{"formula": "Cd3In2Si3O12", "sg": "Ia-3d, cubic", "xc": "ML-HSE", "electronic permittivity": 3.4}
{"formula": "Zn2Pt9Au", "sg": "P4/mmm, tetragonal", "xc": "ML-r²SCAN", "plasma frequency [eV]": 5.4}
{"formula": "BaGa3Te6Au5O2", "sg": "I4_1/amd, tetragonal", "xc": "ML-r2SCAN+rVV10", "mean electron effective mass [m_e]": 0.3}
{"formula": "SrZn2F6", "sg": "P-31m", "case": "(11-23) surface, from the bulk band edges", "xc": "ML-r²SCAN", "ionization energy [eV]": 8.2}
{"formula": "Ir3GeO8", "sg": "P3m1, trigonal", "xc": "ML-r²SCAN", "static dielectric constant": 16}
{"formula": "YCuNiS3", "sg": "P2_12_12_1, orthorhombic", "case": "Ni_{Y} center, in the growth that favours it most", "xc": "ML-r2SCAN with HSE06 band edges", "remark": "further charges may be stable", "formation energy with Fermi level in mid gap [eV]": 1.1}
{"formula": "Mg5CuNiAg4", "sg": "R3m", "xc": "ML-GGA-PBEsol", "phonon-limited resistivity at 300 K [μΩ cm]": 5}
{"formula": "LaAu2GaAl", "sg": "I-4m2, tetragonal", "xc": "ML-r²SCAN", "formation energy [eV/atom]": -0.8}
{"formula": "film of a-NdTaO4 on InGaSb2", "xc": "ML-r2SCAN with hybrid band edges", "remark": "a learned potential made the glass; this method failed a lab check; 4f levels left out", "electron barrier [eV]": 2.6}
{"formula": "interface between Cu (111) and ZnTiO3 (10−14)", "xc": "ML-r2SCAN+rVV10 with HSE06 band edges", "electron barrier [eV]": 1.4}
{"formula": "Cr2TiTe4(10-1)", "sg": "C2/m, monoclinic", "xc": "ML-r²SCAN", "surface energy [J/m2]": 0.4}
{"formula": "two-layer GeSb2Se4", "xc": "ML-r2SCAN+rVV10", "remark": "this method failed a lab check", "work of separation [J/m²]": 0.32}